Every entry in this file is a machine-learned estimate of what the listed functional would return, not a calculated or measured result. Some random noise has been added.

Checked the ML-predicted HSE06 hybrid DFT attachment energy (one extra neutral interstitial joining a neutral cluster, positive if bound) for an extra fluorine atom between lattice sites held at a complex of one vacancy and three In on adjoining lattice sites in diamond cubic Si (Fd-3m) and got 2.5 eV.
Next is a complex of a Br substitutional on Ge and Al in an interstitial position in zincblende Si0.5Ge0.5 (F-43m, cubic, an ordered alloy), where ML-predicted HSE06 hybrid DFT puts the binding energy of the complex (isolated defects minus complex) for neutral pair from neutral constituents at about 3.3 eV.
Within the ML-predicted HSE06 hybrid DFT approximation, the E$_{bind}$ for neutral pair from neutral constituents (energy released on pairing) for interstitial Co next to interstitial Zr in diamond-cubic Ge (Fd-3m) takes the value 1.38 eV.
For the association energy (neutral pair from neutral constituents, positive means attraction) of the complex formed by an interstitial Cl atom and an interstitial Zr atom (Clᵢ–Zrᵢ) in silicon, ML-predicted HSE06 hybrid DFT yields about 0.75 eV.
We consider the S-Cr pair (S_Ge–Cr_Ge) in zinc blende Si0.5Ge0.5 (atomically ordered alloy), for which the ML-predicted HSE06 hybrid DFT association energy for neutral defects (isolated defects minus complex) is about 1.4 eV.
The ML-predicted HSE06 hybrid DFT data give the binding energy Eb (neutral pair from neutral constituents, isolated defects minus complex) for Cd on Si's site next to Nb on Ge's site in zinc-blende SiGe (F-43m, an ordered alloy) as 1.5 eV.
The ML-predicted HSE06 hybrid DFT value of the binding energy Eb for neutral defects (positive if bound) for a nearest-neighbor Li_i–Na_i pair in zincblende SiGe (an ordered alloy) is 1.0 eV.
Evaluating the trapping energy (energy released when the neutral cluster binds one more neutral interstitial) for diamond cubic silicon containing the ruthenium interstitial attached to a vacant site bordered by four N in substitutional positions with ML-predicted HSE06 hybrid DFT gives -0.15 eV.
Going by ML-predicted HSE06 hybrid DFT, the neutral-interstitial binding energy for the complex formed when the B_i defect joins a single SeV defect in α-germanium should be 4.3 eV.
